## orthorhombic Sr2GeO4 (space group Pnma)
ML-r2SCAN meta-GGA results
bulk elastic modulus: 80 GPa

## monoclinic La8ZnIn2 (space group C2/m)
ML-r2SCAN meta-GGA results
plasma energy: 2.19 eV

## orthorhombic La9Hf16Ni3N12 (space group Pnma)
ML-r2SCAN meta-GGA results
average linear thermal expansion coefficient at 300 K: 7.0 ×10⁻⁶ K⁻¹

## Cs3(BF4)F2 (space group Cmc21)
ML-HSE06 hybrid DFT results
ε∞: 2.00